These calculated values have been blurred a little, so none is exact.

The entry for a substitutional beryllium atom complexed with a substitutional magnesium atom (BeC–MgC) in C (Fd-3m) records the approximate DFT-r2SCAN binding energy Eb (energy cost of separating the pair) for (Be_C-Mg_C)⁰ formed from Be_C⁻ + Mg_C⁺ as about 6.31 eV.
For a tungsten substitutional on hafnium complexed with an oxygen interstitial (W_Hf–Oᵢ) in monoclinic HfO₂, the binding energy Eb (energy cost of separating the pair) for (W_Hf-Oᵢ)⁰ formed from W_Hf²⁺ + Oᵢ²⁻ at the approximate PBE0 level of theory is about 1.20 eV.
For an indium substitutional on hafnium complexed with a silicon substitutional on hafnium (InHf–SiHf) in monoclinic HfO₂ (remark: some electrons of In_Hf–Si_Hf(-3) may be the host's own; some electrons of Si_Hf(-2) may be the host's own), approximate DFT-r2SCAN gives the binding energy Eb (energy cost of separating the pair) for (In_Hf-Si_Hf)³⁻ formed from In_Hf⁻ + Si_Hf²⁻ as about -0.22 eV.
In the approximate DFT-r2SCAN description of a zinc substitutional on copper complexed with an oxygen vacancy (ZnCu–VO) in cuprite Cu₂O, the binding energy Eb (energy cost of separating the pair) for (Zn_Cu-V_O)⁻ formed from Zn_Cu⁻ + V_O⁰ is -0.05 eV.
What does approximate DFT-r2SCAN give for the binding energy Eb (energy cost of separating the pair) for (Si_Hf-V_Hf)²⁻ formed from Si_Hf⁰ + V_Hf²⁻ of Si on Hf's site next to a vacancy of Hf in HfO2 (Pca21) (remark: the host may rearrange around Si_Hf–v_Hf(-2); v_Hf can rearrange into a lower defect)? about 1.01 eV.
This section concerns a fluorine substitutional on oxygen complexed with a lanthanum vacancy (FO–VLa) in hexagonal La₂O₃ (remark: the host may rearrange around F_O–v_La(+1); F_O–v_La can rearrange into a lower defect; the host may rearrange around v_La(0)), whose binding energy Eb (energy cost of separating the pair) for (F_O-V_La)⁺ formed from F_O⁺ + V_La⁰ in approximate PBE0 is about 0.2 eV.
Within approximate DFT-HSE06, the binding energy Eb (energy cost of separating the pair) for (V_Mo-Hᵢ)⁰ formed from V_Mo⁻ + Hᵢ⁺ for a vacancy of Mo next to interstitial H in 2H-MoS2 (P63/mmc) comes to 1.86 eV.
